## Ta5Si4W2N4 (space group P1)
ML-DFT-r2SCAN results
bulk modulus: 258 GPa

## scandium manganese silicide Sc₂MnSi (space group Amm2, orthorhombic)
ML-DFT-r2SCAN results
bulk modulus: 79 GPa

## Al₂Co₂Ir₂VZr (space group P-4m2, tetragonal)
ML-DFT-r2SCAN results
bulk modulus: 208 GPa

## bismuth copper niobium sulfide Bi₃Cu₃Nb₂S₈ (space group C2, monoclinic)
ML-DFT-r2SCAN results
bulk modulus: 32 GPa